The ML-estimated fundamental gap of Ca₄InY₃S₁₀ (space group Cm) is 3.2 eV.
PCoSe3 has an ML-estimated thermal conductivity κ that is 0.065 W/(cm K).
props['Cs₇W₃I₁₈Br']['ML-estimated room-temperature thermal conductivity'] = '0.454 W/mK'
As₄Pt₃O₁₂ (ML-estimated high-frequency dielectric constant: 4.02)